Estimates for ideal, clean interfaces

Q: What does surrogate r2SCAN+rVV10 give for P4132 Nb3Al2C(100) on P63/mmc Be(10-10)?
A: The W$_{sep}$ is 3.54 J/m2.

Q: What does surrogate r2SCAN+rVV10 give for the TiAl$_3$(112)/K$_2$S$_3$(010) interface (remark: this method failed a lab check: work of separation)?
A: The W$_{sep}$ is 2.19 J/m2.

Q: What does surrogate r2SCAN+rVV10 give for the FeCo(110)/LaOS(201) interface (remark: this method failed a lab check: work of separation)?
A: The W$_{sep}$ is 1.76 J/m2.

Q: What does surrogate r2SCAN+rVV10 give for the YGe$_3$(010)/monoclinic MoO$_2$(010) interface?
A: The W$_{sep}$ is 2.36 J/m2.

Task: estimate the surrogate r2SCAN+rVV10 result for the CaGeN$_2$(110)/MoO$_3$(100) interface.
Answer: W$_{sep}$ 0.76 J/m2

Task: estimate the surrogate r2SCAN+rVV10 result for Imm2 Cu2SnTe3(010) on Fm-3m Al(111).
Answer: W$_{sep}$ 0.89 J/m2

Task: estimate the surrogate r2SCAN+rVV10 result for the Y$_2$BiO$_2$(103)/LaAsTe(001) interface (remark: this method failed a lab check: work of separation).
Answer: W$_{sep}$ 0.93 J/m2

Task: estimate the surrogate r2SCAN+rVV10 result for the VIr$_3$(110)/HoHg(100) interface.
Answer: W$_{sep}$ 4.58 J/m2